Estimates, from a fitted model

Columns: ML-estimated energy gap [eV]; ML-estimated total thermal conductivity [W/(m K)]
Pr2Se4O11, 4.43 1.5